Estimates, from a fitted model

Columns: ML-estimated tensile modulus [GPa]; ML-estimated average atomic volume [Å³]
Ge₀.₉₉Ga₀.₀₁Te = 54, 27.3
tantalum vanadium chromium oxide TaVCr₂O₈ = 211, 11.36
Ag-Rh compound Ag₀.₉₂Rh₀.₀₈ = 97, 16.85
barium zirconium oxide Ba₃Zr₂O₇ = 174, 16.07
Mg₁₆.₄₂P₃.₈₈Pd₀.₁₂ = 67, 21.0
Nb-Al-Co compound Nb₂Al₁₉Co₆ = 228, 14.32